SbSe in P21/c, (100) surface; ML-r2SCAN+rVV10; surface energy: 0.19 J/m²
SmPrGe$_2$ in Amm2; ML-DFT (r2SCAN); formation energy: -0.93 eV per atom
Sc2TeO6 in P42/n; ML-DFT (r2SCAN); mean lattice thermal conductivity with one isotope of each element at 300 K by the Boltzmann equation in r2SCAN: 7.8 W/(m K)
CuZn(110) on top of PbWO$_4$(101) (scheelite structure); ML-r2SCAN+rVV10 (remark: this method failed a lab check); work of separation: 0.52 J/m²
MoMnSn$_4$ in I4/mcm; ML-DFT (r2SCAN); predicted band gap: 0.00 eV
perovskite YScO$_3$(001) on a cubic Xe(100) substrate; ML-r2SCAN+rVV10 (remark: this method failed a lab check); work of separation: 0.19 J/m²
NbCoTe$_8$Mo$_2$ in P$\bar{4}$; ML-DFT (r2SCAN); bulk modulus: 23.9 GPa
Y$_4$Cu$_3$MnO$_{12}$ in Cmc2$_1$; ML-r2SCAN+U; shear modulus: 59 GPa
Sc4PtSe3 in Cmmm, neutral Se vacancy, Se-rich; ML-r2SCAN+rVV10; formation energy: 4.37 eV
LaHfO$_2$(AsO$_4$) in P$\bar{1}$; ML-r2SCAN+rVV10; bulk modulus: 115 GPa
lanthanum orthovanadate (LaVO$_4$) in I4$_1$/amd, migration of the oxygen interstitial, path: the easiest; ML-r2SCAN on a learned potential's paths; migration barrier: 0.67 eV
monoclinic As$_2$Te$_3$(100) on cubic AlP(110); ML-r2SCAN+rVV10 with HSE06 band edges; valence offset (film less substrate): 0.74 eV
SrLaZnTl in Cmcm, (130) slab; an ML model of the study of adsorption in HSE06+D4 (starting from r2SCAN's structures); adsorption energy of N by HSE06+D4: -1.74 eV
AgCu2O4 in P21/c, (101) surface; ML-DFT (r2SCAN); surface energy: 0.81 J/m²
hafnium(IV) oxide (HfO$_2$) in Pbca, (110) slab; ML-DFT (r2SCAN); surface energy: 1.68 J/m²
Zr5Ge2As2 in Cmce; ML-DFT (r2SCAN); resistivity at 300 K: 71 μΩ cm
monoclinic HfS$_3$(001) covered by tetragonal CuAl$_2$(211); ML-r2SCAN+rVV10 with HSE06 band edges (remark: this method failed a lab check); electron barrier: 0.21 eV
TiAl(101) on RuO2(100) (rutile structure); ML-r2SCAN+rVV10 (remark: this method failed a lab check); work of separation: 5.39 J/m²
Ta$_5$W in I$\bar{4}$m2; ML-DFT (r2SCAN); predicted band gap: 0.00 eV
Rb$_2$Pu$_2$TiS$_6$ in C2/m; ML-r2SCAN+rVV10; mean electron effective mass: 4.5 electron masses
tetragonal CdSiAs$_2$(101) on rock-salt MgO(100); ML-r2SCAN+rVV10 with HSE06 band edges; valence offset (film less substrate): 2.08 eV
VSi$_2$B$_2$O$_8$ in P$\bar{3}$; ML-r2SCAN+rVV10; hole mass: 28.3 m_e
Ge$_{22}$H$_{18}$BiN$_2$O$_{10}$ in P321; ML-r2SCAN+rVV10; hole mass: 2.71 m_e
Fm-3m LiI(100) on P63/mmc TaS2(0001); ML-r2SCAN+rVV10 with HSE06 band edges; valence offset (film less substrate): 0.43 eV